Values estimated by a neural network (not first-principles results)

Within ML-r2SCAN+rVV10 shifted to the HSE06 gap, Sc2H2Br3F (P-1) is found to have a direct absorption at 589 nm of 0.0 per μm.

FeInP$_{2}$ (P$\bar{4}$m2, tetragonal) was studied in ML-r2SCAN shifted to the HSE06 gap, where its direct absorption at 589 nm equals 21.4 per μm.

Be$_{2}$Cu$_{2}$GeO$_{5}$ (P$\bar{1}$, triclinic) was studied in ML-r2SCAN shifted to the HSE06 gap, where its direct absorption at 589 nm equals 0.0 per μm.

BiF$_{8}$Mn$_{2}$Rb (R32, rhombohedral) was studied in ML-r2SCAN shifted to the HSE06 gap, where its direct absorption at 589 nm equals 0.0 per μm.

Zn3PBr2Cl (Pm) was studied in ML-r2SCAN+rVV10 shifted to the HSE06 gap, where its direct absorption at 589 nm equals 0.0 per μm.

Li$_{12}$Rb$_{2}$Te$_{7}$ (P$\bar{3}$, trigonal) was studied in ML-r2SCAN shifted to the HSE06 gap, where its direct absorption at 589 nm equals 0.0 per μm.

Co$_{3}$F$_{16}$Ni$_{3}$Rb$_{4}$ (C2/m, monoclinic) was studied in ML-r2SCAN+U shifted to the HSE06 gap, where its direct absorption at 589 nm equals 0.0 per μm.

SSeSr$_{2}$ (R$\bar{3}$m, rhombohedral) was studied in ML-r2SCAN+rVV10 shifted to the HSE06 gap, where its direct absorption at 589 nm equals 0.0 per μm.